Surrogate-model predictions

compound & symmetry & case & functional & remark & result \\
\hline
ferroelectric orthorhombic HfO2 & - & W at a Hf site next to an O vacancy & ML-HSE06 & - & binding energy (positive if they attract) (W_Hf(-2) + v_O(0) → W_Hf–v_O(-2)) 1.58 eV \\
α-quartz SiO2 & - & nearest-neighbour configuration of the K interstitial and interstitial Fe & surrogate HSE06 & shallow levels aren't counted & +1/-1 charge-state transition energy above the VBM 6.31 eV \\
monoclinic ZrO2 & P21/c & substitutional Ti on the Zr sublattice next to a Zr atom occupying an O site & surrogate HSE06 & - & binding energy (positive if they attract) (Ti_Zr(-1) + Zr_O(-1) → Ti_Zr–Zr_O(-2)) 1.07 eV \\
HfZrO4 & Pc & In atom occupying a Zr site next to substitutional Ti on the Zr sublattice, an ordered alloy & ML-predicted HSE06 & - & binding energy when E_F lies at the host's own trapped hole's level 0.08 eV \\
fcc Cu & - & substitutional La on the Cu sublattice diffusing with a Cu vacancy & ML-estimated r2SCAN & - & diffusion barrier 1.25 eV \\
ZrSiO4 & - & I atom at an interstitial site [+1], zircon-type & estimated HSE06 & - & hopping barrier for long-range diffusion 0.33 eV \\
wurtzite GaN & - & Hf substituting for Ga beside Cd on the Ga site & ML-predicted HSE06 & - & charge-neutral pair binding energy 3.29 eV \\
zinc-blende GaAs & - & Nb on Ga's site next to interstitial H & surrogate HSE06 & - & equilibrium binding energy at mid-gap 0.75 eV \\